Neural-network predictions for materials that may not exist (not calculations):

Calculations on Cs2RbAsF6 (Cm, No. 8) with ML-DFT-HSE06 yield an estimated band-gap energy of 6.19 eV. Calculations on Sr2Pr4ScGa3O14 (P1, No. 1) with ML-r²SCAN+rVV10, without spin-orbit coupling, averaged at 300 K, over all directions yield an avg. m_h* of 2.67 m₀. Calculations on a Ni interstitial defect (Ni_i) in iron tetraphosphide (C2/c, No. 15) with an ML model of the study of a defect (r²SCAN, against HSE06's band edges) (remark: further charges may be stable) yield a defect formation energy at mid-gap under the most favorable growth conditions of 2.17 eV. Calculations on NbNi7 (Fm-3m, No. 225) with ML-DFT-r2SCAN yield an estimated band-gap energy of 0.00 eV. Calculations on a N antisite on the Li site (NLi) in LiAl5O2N4 (P2/m, No. 10) with ML-DD-RSH-CAM (remark: further charges may be stable) yield a trap level E_t − E_v (+/0) of 2.82 eV. Calculations on Zn3PCl3 (P-3m1, No. 164) with ML-r²SCAN and r²SCAN+rVV10 yield a high-frequency dielectric constant ε_∞ of 3.93. Calculations on a S antisite on the Tl site (STl) in CaTl2S4 (Fddd, No. 70) (under the most favorable growth conditions for the defect) with ML-r²SCAN with HSE06 band edges (remark: further charges may be stable) yield a formation energy (E_F = E_g/2) of 1.31 eV. With ML-r²SCAN+rVV10, we obtain for amorphous Al90Pb10 oxide (remark: a learned potential made the glass) an elastic modulus (E) of 131 GPa. Calculations on a-Si0.276C0.402N0.322:H (13 at.% H, 2.887 g/cm3) with ML-r²SCAN+rVV10 (remark: a learned potential made the glass) yield a per-atom formation energy of -0.29 eV/atom. With ML-DFT-r2SCAN, we obtain for Zn–Ti–Cu amorphous alloy (54 at.% Zn, 36 at.% Ti and 10 at.% Cu) (remark: a learned potential made the glass) a mass per unit volume of 6.46 g/cc. With ML-DFT-r2SCAN, we obtain for BaGd2O4 (Pnma) an ε_elec from r2SCAN of 4.16. With ML-r²SCAN+rVV10, we obtain for amorphous indium germanium oxide (Ge/(In+Ge) = 0.22) (remark: a learned potential made the glass) a mass per unit volume of 6.39 g/cc.